Neural-network predictions for known or invented materials (not simulated directly):

When F2 O1 Zr2 in P-3m1, #164 is calculated with ML-DFT-r2SCAN, the estimated energy gap is 0.0 eV.
When Ag5 Au17 Eu1 Li15 in P-4m2, #115 is calculated with ML-DFT-r2SCAN, the estimated energy gap is 0.0 eV.